Read every value below as a machine-learned estimate of what the stated method would give, not as a calculation or measurement. Some random noise has been added.

Within ML-HSE06, the sequential binding energy (energy with which the preformed neutral cluster holds one further neutral interstitial) for the B interstitial attached to the Sb4V cluster in silicon comes to 3.8 eV.
The short answer is that the ML-HSE06 binding energy (cost of moving the two defects far apart, all species neutral) for one Nb atom in place of a host Ge atom and an interstitial Ag atom on neighbouring sites in SiGe, ordered as zinc blende (the real alloy is random) is about 2.2 eV.
We consider the Sn(100)/Ti-ended Ti5Si3(0001) (Mn5Si3 structure) interface after the addition of F at an areal density of 2.8 nm^-2 (remark: this method has passed no lab check, and failed one on pairs that react), for which the ML-r2SCAN+rVV10 relaxed interfacial work of separation is 1.7 J/m².
Within ML-HSE06, the complex binding energy (sum of the two neutral formation energies minus that of the neutral pair) for a pair of adjacent defects in Sc2O3 (Ia-3) comprising a single Pd atom replacing Sc and As at a site normally held by Sc comes to 0.88 eV.
Within the ML-HSE06 approximation, the binding energy for the first-neighbour pair formed by one Cl atom in place of a host S atom and an interstitial C atom in zinc-blende ZnS (remark: all defects neutral) takes the value 1.8 eV.
For Cd(0001) on rock salt-type HfC(001) with 1.3e15 atoms/cm² of O where the two meet (remark: not checked against measurements), the relaxed work of adhesion expected from ML-r2SCAN is 1.1 J/m2.
According to ML-r2SCAN, the interfacial work of separation (both surfaces relaxed, impurity retained by the one that binds it more strongly) for the interface between Sn(100) and Mo-ended cubic perovskite-type SrMoO3(001) containing a sheet density of 2.1e14 B atoms per cm² (remark: not checked against measurements) equals 1.30 J/m².
ML-HSE06 | the As_O substitutional defect and the Bi_O substitutional defect side by side in HfZrO4 (remark: all defects neutral) | binding energy | 2.1 eV
For the pair dissociation energy (energy needed to split the neutral pair into isolated neutral defects) of In substituting for Y as a nearest neighbour of an extra Li atom between lattice sites in bixbyite Y2O3, ML-HSE06 yields 0.67 eV.
Turning to the nearest-neighbour pair of a single Ag atom replacing Ge and the Pd_Si substitutional defect in SiGe (F-43m), the ML-HSE06 pair binding energy (neutral charge states, negative if unbound) amounts to 0.5 eV.
ML-HSE06 | a pair of adjacent defects in SiGe, ordered as zinc blende (the real alloy is random) comprising one Zr atom in an interstitial position and the Sb-on-Si substitution | binding energy (neutral pair relative to its separate neutral parts, positive if bound) | about 0.4 eV
The work of separation after relaxation obtained with ML-r2SCAN for a film of Rh(111) on δ-MoN-type MoN(10-11) with S at an areal density of 10.9 nm^-2 at the interface (remark: not checked against measurements) is about 1.7 J/m².
Turning to an extra Zn atom between lattice sites paired with an interstitial Mn atom at nearest-neighbour distance in Si, the ML-HSE06 association energy (energy released on pairing, with all species neutral) amounts to 1.3 eV.
For the LaSi2/SiGe(110) interface with Zn on a host lattice site (remark: an idealized interface), the interface segregation energy (lowest-energy interface site minus semiconductor bulk site) expected from ML-r2SCAN is about -0.96 eV.
Within the ML-r2SCAN approximation, the interface segregation energy for a single Mg atom replacing Si at the interface of Si(111) with an overlayer of Pt2Si (ThH2 type) (remark: an idealized interface) takes the value -1.4 eV.
With exchange and correlation described by ML-HSE06, the complex binding energy (sum of the two neutral formation energies minus that of the neutral pair) for La2O3 containing Bi on the O sublattice and a single Hf interstitial as nearest neighbours is about 3.59 eV.
Method: ML-r2SCAN; property: interface segregation energy; structure: an interface between Eu and Ge(001) containing the Mo_i defect (remark: an idealized interface); value: about -4.2 eV.
ML-HSE06 puts the neutral-state binding energy for a single Nb interstitial with the Ag interstitial as its nearest neighbour in Ge at 0.98 eV.
